Machine-learning estimates, not calculations

Task: estimate the ML-predicted r2SCAN+rVV10 result for cubic CsPbBr3(100) with a NbO(100) overlayer (remark: this method failed a lab check: work of separation).
Answer: work of separation 1.1 J m⁻²

Task: estimate the ML-predicted r2SCAN+rVV10 result for Ce(111) deposited on YPO4(100) (remark: this method failed a lab check: a work of adhesion's change between two substrates).
Answer: work of separation 1.3 J m⁻²

Q: What does ML-predicted r2SCAN+rVV10 give for Pm-3m MgAg(110) on P21/m V2O5(001) (remark: this method failed a lab check: work of separation)?
A: The work of separation is 2.1 J m⁻².

Task: estimate the ML-predicted r2SCAN+rVV10 result for Ta2C(0001) with a Mo2C(010) overlayer.
Answer: work of separation 5.3 J m⁻²

Task: estimate the ML-predicted r2SCAN+rVV10 result for BaTe3(001) with a CoAl(100) overlayer (remark: this method failed a lab check: work of separation).
Answer: work of separation 2.8 J m⁻²

Task: estimate the ML-predicted r2SCAN+rVV10 result for Ba3P4(110) with a RuSb2(010) overlayer.
Answer: work of separation 0.9 J m⁻²

Q: What does ML-predicted r2SCAN+rVV10 give for CuPd(110) on NiSi(111) (MnP structure) (remark: this method has passed no lab check, and failed one on pairs that react)?
A: The work of separation is 3.5 J m⁻².

Task: estimate the ML-predicted r2SCAN+rVV10 result for AlTi4N3(0001) with a Cs(100) overlayer.
Answer: work of separation 1 J m⁻²